Estimated by a model fitted to DFT

NbRh3 (100)/Sr2TiO4 (001) interface
functional: estimated r²SCAN+rVV10
remark: this method failed a lab check: work of separation
work of separation: 2.3 J/m²

Pd4S (001)/Fe2B (001) interface
functional: estimated r²SCAN+rVV10
work of separation: 4.4 J/m²

P-3m1 CaZn2As2(0001) on P63mc InN(0001)B
functional: estimated r²SCAN+rVV10
work of separation: 2 J/m²

PdHg (101)/Lu (10-10) interface
functional: estimated r²SCAN+rVV10
work of separation: 3.2 J/m²

WSi2 (110)/RbSmS2 (10-11) interface
functional: estimated r²SCAN+rVV10
remark: this method failed a lab check: work of separation
work of separation: 0.9 J/m²

NbRh3 (100)/ZrIr3 (100) interface
functional: estimated r²SCAN+rVV10
work of separation: 7.5 J/m²

Pm-3m PrHg(111) on Pnma Co2Si(001)
functional: estimated r²SCAN+rVV10
work of separation: 2.7 J/m²

R-3m Ti5Al2C3(0001) on I41/a CaZnF4(101)
functional: estimated r²SCAN+rVV10
remark: this method failed a lab check: work of separation
work of separation: 3 J/m²

Zr (0001)/SrIn2P2 (0001) interface
functional: estimated r²SCAN+rVV10
remark: this method failed a lab check: work of separation
work of separation: 2.6 J/m²

Pd4S (001)/ZnO (10-10) interface
functional: estimated r²SCAN+rVV10
remark: this method failed a lab check: work of separation
work of separation: 1.8 J/m²

NbGa3 (112)/Ir (100) interface
functional: estimated r²SCAN+rVV10
work of separation: 4.8 J/m²

PdTe (10-10)/ZnGeO3 (0001) interface
functional: estimated r²SCAN+rVV10
remark: this method failed a lab check: work of separation
work of separation: 0.4 J/m²